Machine-learning estimates, not calculations

bixbyite In2O3 in Ia-3, nearest-neighbor pair of Ga in place of one In atom and Be at an In site by ML-predicted HSE06 (remark: shallow levels aren't counted) => +1/0 charge-state transition energy above the VBM 0.96 eV
m-HfO2, complex of I replacing an O atom and a N atom at an interstitial site by ML-predicted HSE06 (remark: shallow levels aren't counted) => E(+3/+2) − E_VBM 1.56 eV
silicon, single Na interstitial in the first coordination shell of Re substituting for Si by ML-estimated HSE06 (remark: shallow levels aren't counted) => ε(+1/0) − E_V 1.01 eV
α-Al2O3, first-neighbour pair formed by a single Cl interstitial and an extra Mn atom between lattice sites by ML-HSE06 (remark: shallow levels aren't counted) => ε(+5/+4) above the valence band maximum 0.17 eV
HfZrO4 in Pc, selenium in place of one oxygen atom beside lanthanum replacing a zirconium atom, an ordered alloy by ML-HSE06 (remark: shallow levels aren't counted) => +7/+5 charge-state transition energy above the VBM 0.63 eV
4H-SiC in P63mc, Al on Si's site next to interstitial F by estimated HSE06 (remark: shallow levels aren't counted) => transition level above valence band (0/-2) 1.59 eV
diamond, Ge occupying one C site next to Cl at a site normally held by C by surrogate HSE06 (remark: shallow levels aren't counted) => energy of the 0/-1 transition above the valence band top 4.11 eV
alpha-quartz SiO2 in P3221, Y_Si-Cr_i complex by surrogate HSE06 (remark: shallow levels aren't counted) => ε(0/-1) referenced to the valence band edge 5.85 eV